Properties predicted by machine learning for possibly hypothetical materials:

## AsGa<sub>2</sub>S<sub>4</sub> [P4/nnc, tetragonal], S<sub>i</sub> migration, path: the easiest
ML-r²SCAN+rVV10 on a learned potential's paths results
migration barrier: 0.65 eV

## Dy<sub>8</sub>Ge<sub>16</sub>MgNi<sub>3</sub>O<sub>48</sub> [I-4m2, tetragonal], nickel vacancy diffusion, ion charge: 2, path: the easiest
ML-r²SCAN on a learned potential's paths results
migration barrier: 2.11 eV

## O<sub>3</sub>PbTi [Amm2, orthorhombic], lead vacancy diffusion, ion charge: 2, path: the easiest
ML-r²SCAN on a learned potential's paths results
migration barrier: 2.76 eV

## Cr<sub>5</sub>GeS<sub>4</sub> [I4/m, tetragonal], sulfur vacancy diffusion, path: the easiest
ML-r²SCAN on a learned potential's paths results
migration barrier: 1.58 eV